# Surrogate-model predictions (not simulated directly)

Calculations on the cubic BiNi4Mg (110) surface (F-43m, cubic) with ML-r²SCAN yield a r²SCAN adsorption energy of O of -0.5 eV. Calculations on the (11-21) surface of Zr3Zn4Si2 (P-62m) with ML-RPBE yield an energy of sulfur adsorption with the revised Perdew–Burke–Ernzerhof (RPBE) functional of -2.6 eV. With ML-r²SCAN, we obtain for the (11-22) surface of LuB3C3 (P63/mcm) a NH3 adsorption energy using the regularized-restored SCAN (r²SCAN) functional of -1.6 eV. With ML-RPBE, we obtain for the rhombohedral Sr4LaN5 (10-110) surface (R-3m, rhombohedral) a RPBE E_ad(CO) of -1.6 eV. Calculations on the trigonal Tm2SeO6 (03-32) surface (P321, trigonal) with ML-RPBE yield an energy of hydrogen adsorption with the revised Perdew–Burke–Ernzerhof (RPBE) functional of -1.3 eV. Calculations on the hexagonal In2W2MnC2 (0001) surface (P63/mmc, hexagonal) with an ML model of the study of adsorption in HSE06+D4 (starting from r2SCAN's structures) yield a HSE06+D4 adsorption energy of oxygen of 0.5 eV. Calculations on the rhombohedral Sn2SbSe4 (0001) surface (R-3m, rhombohedral) with ML-RPBE yield a RPBE E_ad(COOH) of 0.5 eV. Calculations on the tetragonal Sn2Pd4Y (211) surface (P42/mnm, tetragonal) with ML-r²SCAN yield a r²SCAN adsorption energy of C of 3.0 eV. Calculations on the monoclinic ZnCdTe2 (111) surface (C2/m, monoclinic) with ML-RPBE yield an energy of hydrogen adsorption with the revised Perdew–Burke–Ernzerhof (RPBE) functional of 1.1 eV. With an ML model of the study of adsorption in HSE06 (starting from r2SCAN's structures), we obtain for the monoclinic MgAgLaTeO6 (011) surface (P21, monoclinic) a HSE06 adsorption energy of OH of 1.1 eV. Calculations on the triclinic Ta6GeBi (122) surface (P-1, triclinic) with ML-RPBE yield an energy of oxygen adsorption with the revised Perdew–Burke–Ernzerhof (RPBE) functional of -2.3 eV. Calculations on the (001) surface of Y5Ni2Sb (I4/mcm) with ML-RPBE yield a RPBE E_ad(OH) of -2.1 eV.